Surrogate-model predictions

Compound & Theory & Remark & Work of separation [J/m²] \\
\hline
I41/amd Sn(110) on C2/m GaTe(20-1) & surrogate r2SCAN+rVV10 & this method failed a lab check: work of separation & 0.29 \\
tetragonal titanium diantimonide (112) on bcc vanadium(111) & surrogate r2SCAN+rVV10 & - & 3.53 \\
tetragonal VNi$_3$(112) on orthorhombic thallium fluoride (001) & surrogate r2SCAN+rVV10 & this method failed a lab check: work of separation & 1.14 \\
monoclinic lead sesquioxide (10$\bar{1}$) on tetragonal lanthanum oxybromide (001) & surrogate r2SCAN+rVV10 & - & 0.28 \\
cubic SrHg(110) on bcc chromium(100) & surrogate r2SCAN+rVV10 & - & 1.58 \\
P-3m1 BaMg2P2(10-11) on Pmc21 AlInN2(110) [wurtzite (10-10)] & surrogate r2SCAN+rVV10 & - & 1.36 \\
Im-3m Fe(100) on P4/mbm Ta3B2(100) & surrogate r2SCAN+rVV10 & - & 4.79 \\
beryllium(0001) on top of hafnium nitride (110) & surrogate r2SCAN+rVV10 & this method has passed no lab check, and failed one on pairs that react & 2.89 \\
hexagonal vanadium aluminum carbide (0001) on D022 NbGa$_3$(101) & surrogate r2SCAN+rVV10 & - & 4.28 \\
titanium aluminide (101) on top of scandium phosphate (100) & surrogate r2SCAN+rVV10 & this method failed a lab check: a work of adhesion's change between two substrates & 0.88 \\
Fd-3m TiW(110) [bcc (110)] on I41/a AgTcO4(001) & surrogate r2SCAN+rVV10 & this method failed a lab check: work of separation & 4.03 \\
tetragonal germanium dioxide (100) on tetragonal cadmium germanium arsenide (110) & surrogate r2SCAN+rVV10 & - & 0.52 \\
tetragonal Ti$_5$Te$_4$(110) on orthorhombic strontium hydride (100) & surrogate r2SCAN+rVV10 & this method failed a lab check: work of separation & 0.97 \\
P-62m Pd2Si(11-21) on P42/mnm FeF2(101) & surrogate r2SCAN+rVV10 & this method failed a lab check: work of separation & 0.98 \\
hexagonal zirconium(0001) on cubic barium fluoride (111) & surrogate r2SCAN+rVV10 & this method failed a lab check: work of separation & 0.91 \\
hexagonal technetium(10$\bar{1}$1) on tetragonal zinc gallium selenide (001) & surrogate r2SCAN+rVV10 & this method failed a lab check: work of separation & 2.9 \\
rhombohedral LiPb(11$\bar{2}$0) on hexagonal chromium aluminum carbide (0001) & surrogate r2SCAN+rVV10 & - & 2.6 \\
I41md NbAs(101) on Fm-3m CdF2(111) & surrogate r2SCAN+rVV10 & this method failed a lab check: work of separation & 1.32 \\
Fm-3m Au(111) on Pnma CuSbS2(100) & surrogate r2SCAN+rVV10 & this method failed a lab check: work of separation & 1.01 \\
potassium(110) on top of Al-terminated vanadium aluminum carbide (0001) & surrogate r2SCAN+rVV10 & this method has passed no lab check, and failed one on pairs that react & 0.84 \\
cubic FeNi$_3$(100) on cubic germanium(100) & surrogate r2SCAN+rVV10 & this method failed a lab check: work of separation & 3.02 \\
orthorhombic nickel germanide (001) on hexagonal zirconium diboride (0001) & surrogate r2SCAN+rVV10 & - & 3.85 \\
trigonal dititanium oxide (0001) on cubic gallium antimonide (111)A & surrogate r2SCAN+rVV10 & this method failed a lab check: work of separation & 2.73 \\
tetragonal tin(100) on hexagonal scandium diboride (11$\bar{2}$0) & surrogate r2SCAN+rVV10 & - & 2.24 \\